Wherever a method is named below, the value is a machine-learned estimate of what it would give, not a calculation or measurement. Some random noise has been added.

For the Al_Ge substitutional defect at the interface that Ge(100) forms with Ir2Si (remark: an idealized interface), ML-predicted r2SCAN gives the segregation energy per dopant atom as -0.6 eV.
Entry for a single BiAlV defect in α-Ge (remark: all defects neutral): ML-predicted HSE06 total binding energy = 2.5 eV.
For a system consisting of Au at an interstitial site at the interface of Ge(100) with an overlayer of Y (remark: an idealized interface), the ML-predicted r2SCAN dopant segregation energy (positive if the dopant prefers the semiconductor interior to every interface site) is -3.36 eV.
Here the interfacial dopant segregation energy for a single Nb interstitial at the interface between V3Pd (relaxed from COD 1523039) and Si(111) (remark: an idealized interface) is given by ML-predicted r2SCAN as -3.4 eV.
